Estimates, from a fitted model

Columns: ML-estimated thermal conductivity k [W/(m K)]; ML-estimated hardness [GPa]; ML-estimated highest phonon frequency [cm⁻¹]; ML-estimated Debye temperature [K]
Br3C | 1.53 0.74 925 126
PrNb7O19 | 1.68 8 937 424
Ca5Sb3ClO12 | 2.07 4.4 806 425
Ga0.5B0.5N | 31.3 24 1038 864
Sr2Ni7Co12 | 28.4 4.7 305 370
Sb1.6As2.4 (R-3m) | 9.3 1.2 207 246
YbInO3 | 8.7 10 628 410
YZn2.4Mg0.6P3 | 2.77 5.2 362 378
Ti0.6Sn0.4O2 | 10.4 10 812 664
Cd2HgS3 | 2.03 1.0 310 193
CoAgTe2 | 11.8 1.6 212 199
CsNi2Pt5 | 17.0 4.3 246 211
AgAlGe3O8 | 2.48 8 986 419
Ca1.008Mg0.8364Cd0.1476Fe0.005Mn0.003C2O6 | 4.89 3.6 1469 543
Lu2Te2O | 1.67 3.9 417 192
Te2PdO8 | 11.0 7.9 813 444
KNa3Te2 | 1.76 0.59 164 197
Mn10V2Ga (I4/mmm) | 8.3 6.6 306 437
Ho2Mo3S12 (C2/c) | 1.79 2.3 502 245
Li7GeCO7 | 2.43 3.6 1175 596
K2BiW2NO11 | 1.03 2.1 1315 243
K3VSe4 | 0.87 0.9 374 159
Cs3Bi2Br3F6 | 0.388 0.79 383 151
Zn0.4Mg0.6Se | 3.78 1.5 315 259
NaMg2Ag9Te7 | 0.257 0.8 237 149
B0.03Pt0.97 | 52 1.0 275 226
Ca2.98Mg0.02Fe1.96Al0.04Si3O12 | 7.3 13 961 725
BaLa2ZnSe5 | 0.76 2.6 244 230
Na2HfTeO6 | 3.46 7.3 838 527
Y3Ca4ErO10 | 1.85 7.8 667 487
InSi2HO6 | 4.76 7.9 1921 511
Cu3NbS2.7Se1.3 | 2.87 3.5 421 278